Values estimated by a neural network for materials that may not exist (not first-principles results):

We ran ML-r2SCAN+rVV10 with HSE06 band edges on P-4m2 CdZnTe2(100) [zincblende (110)] on Pna21 CdP2(110), fit 3 and found that its barrier height for electrons going from CdP<sub>2</sub> to CdZnTe<sub>2</sub> is -0.53 eV. We ran ML-r2SCAN+rVV10 with HSE06 band edges on Pm-3m Ca3PN(110) on Pnma SrGd2O4(001), fit 2 (remark: 4f levels left out) and found that its barrier height for electrons going from SrGd<sub>2</sub>O<sub>4</sub> to Ca<sub>3</sub>PN is 0.02 eV.